BaCa2O3 (space group Pmmn), (010) surface / ML-r2SCAN / E_surf 0.58 J/m^2
Zn2BeO3 (space group Cmc21) / ML-r2SCAN (remark: without LO-TO splitting) / highest optical phonon frequency at Γ 746 1/cm
film of cubic RuSe2(100) on cubic Ti2C(100) / ML-r2SCAN+rVV10 (remark: this method failed a lab check) / interfacial work of separation 2.68 J/m^2
crystalline Ti3Ir deposited on a-HfO2 / ML-r2SCAN (remark: a learned potential made the glass) / unrelaxed work of separation 4.31 J/m^2
rhombohedral RbHoSe2(0001)/rhombohedral CaPtF6(01-12) stack / ML-r2SCAN+rVV10 with HSE06 band edges (remark: 4f levels left out) / VBM of RbHoSe2 relative to CaPtF6 3.77 eV
amorphous Ti0.9Si0.1O2 on monolayer MoS2 / ML-r2SCAN with hybrid band edges (remark: a learned potential made the glass; this method failed a lab check) / CBM of Ti0.9Si0.1O2 relative to MoS2 0.53 eV
Ba2YAs3 (space group C2/m) / ML-r2SCAN / compression modulus 45.0 GPa
CaMg2Fe2Ag7 (space group P1) / ML-r2SCAN / rigidity modulus 26.3 GPa
LaPt5Al2 (space group I4/mmm) / ML-r2SCAN / plasma frequency ωp 4.13 eV
Fm-3m ScSb(100) on I4/mcm W2B(001) / ML-r2SCAN+rVV10 (remark: this method failed a lab check) / interfacial work of separation 3.03 J/m^2
Ba6RuSn2 (space group Fm-3m), Ru interstitial migration, path: the easiest / ML-r2SCAN on a learned potential's paths / migration energy ΔEm 0.74 eV
Ta0.44Si0.31Ca0.25O1.01N0.64 glass / ML-r2SCAN+rVV10 (remark: a learned potential made the glass) / Young's modulus E 109 GPa